Estimated by a model fitted to DFT

Formula, Functional, Remark, Result
CoAl(110)–B-ended TiB2(0001) interface, ML-estimated r2SCAN+rVV10, "this method has passed no lab check, and failed one on pairs that react", separation work 4.61 J/m²
film of FeSe2(101) on TaBO4(110), ML-estimated r2SCAN+rVV10, -, ideal work of separation (W_sep) 0.29 J/m²